Estimates, from a fitted model

For each compound: ML-estimated band gap [electron-volts]; ML-estimated melting point T_m [K]
Bi0.7Sb1.3O3, 2.94 1000
Ge0.6OPb0.4, 2.04 1100
STe2In2, 1.31 1000
Te0.2W0.8O2, 1.49 1400
Cd4Bi2I3, 1.54 650
P2S4.75O0.25 (space group P2_1/c), 3.09 540
GaCuSe1.6S0.4, 1.84 1300
Cu3Li2V2Cl4O7, 2.01 940
AgSi, 0.78 950
Hg2O25Ta3Te5Tl3, 3.19 1300
RbMo3Br3F4 (space group P31c), 2.88 740
Be0.09Zn0.91Se, 2.85 1600
Dy0.3Nd1.7Mo2O7, 0.59 1900
LaPSe, 0.96 1800
Lu0.47Ho0.53VO4, 3.66 2000
Hg0.8Ni0.2O (space group P6_3mc), 1.84 1000
YbSm2IO4, 2.93 2200
FeS3Tm, 0.77 1500
K2In3AgTe6, 1.27 910
Cd0.96Be0.04Te (space group F-43m), 1.62 1300
TlSb0.2In0.8Se2, 1.55 880
Pb0.5Sn0.5Se, 0.23 1200
Rb2SnF5.7Br0.3, 5.83 980
K1.92Rb0.08Hg3Sn2S8, 2.45 880
RbNa1.92Cs0.08P, 1.15 870
Sr3Ca2In2Se8, 2.42 1400
Rb0.2Cs2.8La2Br9, 5.33 980
lithium indium chloride (Li3InCl6), 5.10 740
K2Na2SnTe4, 1.51 850
YbInO3, 3.62 2300
Au0.1P0.9, 1.13 860
Zn0.95Hg0.05Se, 2.28 1600